Surrogate-model predictions for materials that may not exist (not first-principles results):

Formula  Method  Remark  Result
Fm-3m MnSe(100) on P-6m2 GaSe(0001)  ML-r2SCAN+rVV10 with HSE06 band edges  -  valence band offset Ev(MnSe) − Ev(GaSe) 0.7 eV
Mg₄Ta₂O₉(0001) (P-3c1)/MoS₂(0001) (P6₃/mmc) heterostructure  ML-r2SCAN+rVV10 with HSE06 band edges  -  valence band offset Ev(Mg₄Ta₂O₉) − Ev(MoS₂) -0.5 eV
RbHoSe₂(10-14) (R-3m)/CdTe(100) (F-43m) heterostructure, lattice match 2  ML-r2SCAN+rVV10 with HSE06 band edges  4f levels left out  valence band offset Ev(RbHoSe₂) − Ev(CdTe) -0.7 eV
InGaAs₂(112) (P-4m2) [zincblende (110)]/AlSb(110) (F-43m) heterostructure  ML-r2SCAN+rVV10 with HSE06 band edges  -  valence band offset Ev(InGaAs₂) − Ev(AlSb) 0.0 eV
Ba₃GeO(010) (Pnma)/Ca₃BN₃(110) (P4/mmm) heterostructure  ML-r2SCAN+rVV10 with HSE06 band edges  -  valence band offset Ev(Ba₃GeO) − Ev(Ca₃BN₃) 0.8 eV
SrSe(100) (Fm-3m)/BaZrO₃(100) (Pm-3m) heterostructure  ML-r2SCAN+rVV10 with HSE06 band edges  -  valence band offset Ev(SrSe) − Ev(BaZrO₃) 2.1 eV
La₂O₃(0001) (P-3m1)/SrSe(100) (Fm-3m) heterostructure  ML-r2SCAN+rVV10 with HSE06 band edges  -  valence band offset Ev(La₂O₃) − Ev(SrSe) -1.5 eV
AgScO₂(0001) (R-3m)/LaBO₃(011) (Pnma) heterostructure  ML-r2SCAN+rVV10 with HSE06 band edges  -  valence band offset Ev(AgScO₂) − Ev(LaBO₃) 1.8 eV
C2/m As2Te3(001) on P3121 BaZnO2(0001)  ML-r2SCAN+rVV10 with HSE06 band edges  -  valence band offset Ev(As₂Te₃) − Ev(BaZnO₂) 1.7 eV
Fm-3m MgS(100) on P31c Si3N4(10-10)  ML-r2SCAN+rVV10 with HSE06 band edges  -  valence band offset Ev(MgS) − Ev(Si₃N₄) 0.4 eV
R-3c LaAlO3(01-12) on P63/mmc MoTe2(0001)  ML-r2SCAN+rVV10 with HSE06 band edges  -  valence band offset Ev(LaAlO₃) − Ev(MoTe₂) -0.9 eV
P42/mnm CoF2(100) on I-42d AgGaTe2(101)  ML-r2SCAN+rVV10 with HSE06 band edges  -  valence band offset Ev(CoF₂) − Ev(AgGaTe₂) -2.4 eV
C(111) (Fd-3m)/Sb₂S₃(100) (Pnma) heterostructure  ML-r2SCAN+rVV10 with HSE06 band edges  -  valence band offset Ev(C) − Ev(Sb₂S₃) -0.7 eV
MnF₂(100) (P4₂/mnm)/AlP(110) (F-43m) heterostructure  ML-r2SCAN+rVV10 with HSE06 band edges  -  valence band offset Ev(MnF₂) − Ev(AlP) -1.7 eV
XeF₃(010) (P2₁/c)/CaIn₂P₂(0001) (P6₃/mmc) heterostructure  ML-r2SCAN+rVV10 with HSE06 band edges  -  valence band offset Ev(XeF₃) − Ev(CaIn₂P₂) -2.5 eV
Si₂N₂O(100) (Cmc2₁)/CuInSe₂(101) (I-42d) heterostructure  ML-r2SCAN+rVV10 with HSE06 band edges  -  valence band offset Ev(Si₂N₂O) − Ev(CuInSe₂) -2.2 eV
Ba₃As₁₄(011) (P2₁/c)/BaSi₂O₅(100) (Pnma) heterostructure  ML-r2SCAN+rVV10 with HSE06 band edges  -  valence band offset Ev(Ba₃As₁₄) − Ev(BaSi₂O₅) 1.9 eV
Zn₂SnO₄(010) (Imma) [spinel (110)]/BaSnO₃(100) (Pm-3m) heterostructure, lattice match 2  ML-r2SCAN+rVV10 with HSE06 band edges  -  valence band offset Ev(Zn₂SnO₄) − Ev(BaSnO₃) 0.4 eV
SnO₂(110) (P4₂/mnm)/GaP(100) (F-43m) heterostructure  ML-r2SCAN+rVV10 with HSE06 band edges  -  valence band offset Ev(SnO₂) − Ev(GaP) -2.5 eV
Sr₂Ta₂O₇(010) (Cmcm)/InGaAs₂(100) (P-4m2) [zincblende (110)] heterostructure  ML-r2SCAN+rVV10 with HSE06 band edges  -  valence band offset Ev(Sr₂Ta₂O₇) − Ev(InGaAs₂) -3.7 eV
LaP(100) (Fm-3m)/Ca₂ZnN₂(001) (I4/mmm) heterostructure  ML-r2SCAN+rVV10 with HSE06 band edges  -  valence band offset Ev(LaP) − Ev(Ca₂ZnN₂) 0.4 eV
PbSe(111) (Fm-3m)/NdOCl(001) (P4/nmm) heterostructure  ML-r2SCAN+rVV10 with HSE06 band edges  4f levels left out  valence band offset Ev(PbSe) − Ev(NdOCl) 3.9 eV
ZnRh₂O₄(111) (Fd-3m)/HfSiO₄(110) (I4₁/amd) heterostructure  ML-r2SCAN+rVV10 with HSE06 band edges  -  valence band offset Ev(ZnRh₂O₄) − Ev(HfSiO₄) 3.3 eV
AlF₃(01-12) (R-3c)/Ba₃As₁₄(010) (P2₁/c) heterostructure  ML-r2SCAN+rVV10 with HSE06 band edges  -  valence band offset Ev(AlF₃) − Ev(Ba₃As₁₄) -6.4 eV